Estimated by a model fitted to DFT

ML-predicted r2SCAN+rVV10 predicts that the cubic TiW (100) [bcc (100)]/tetragonal Y2BiO2 (001) interface has an interfacial work of separation of 2.61 J/m².
ML-predicted r2SCAN+rVV10 predicts that Ce (111)/Zr-ended ZrB2 (0001) (remark: this method has passed no lab check, and failed one on pairs that react) has an interfacial work of separation of 2.96 J/m².
ML-predicted r2SCAN+rVV10 gives the cubic LaS (100)/orthorhombic OsP2 (101) interface (remark: this method failed a lab check: work of separation) an interfacial work of separation of 2.32 J/m².
ML-predicted r2SCAN+rVV10 gives P-6m2 NbN(10-10) on Pa-3 RuSe2(100) (remark: this method failed a lab check: work of separation) an interfacial work of separation of 0.8 J/m².
ML-predicted r2SCAN+rVV10 gives CoAl (110)/MoO2 (100) (remark: this method has passed no lab check, and failed one on pairs that react) an interfacial work of separation of 2.16 J/m².
ML-predicted r2SCAN+rVV10 predicts that the monoclinic HfSe3 (101)/cubic perovskite SrMnO3 (100) interface has an interfacial work of separation of 0.76 J/m².
ML-predicted r2SCAN+rVV10 gives the t-ZrO2 (001)/β-BaB2O4 (11-20) interface an interfacial work of separation of 1.18 J/m².
ML-predicted r2SCAN+rVV10 gives the cubic Ar (100)/monoclinic YNbO4 (010) interface an interfacial work of separation of 0.16 J/m².
ML-predicted r2SCAN+rVV10 gives the tetragonal HfSiS (001)/orthorhombic Pd7Se4 (010) interface an interfacial work of separation of 1.11 J/m².
ML-predicted r2SCAN+rVV10 gives the cubic Laves phase YPt2 (110)/orthorhombic AlGaN2 (100) [wurtzite (11-20)] interface (remark: this method failed a lab check: work of separation) an interfacial work of separation of 2.17 J/m².
ML-predicted r2SCAN+rVV10 gives the tetragonal Nb4N5 (100)/D0a Cu3Al (001) interface an interfacial work of separation of 2.06 J/m².
ML-predicted r2SCAN+rVV10 predicts that the orthorhombic SrCaSi (001)/hexagonal BaAgSb (11-20) interface has an interfacial work of separation of 1.04 J/m².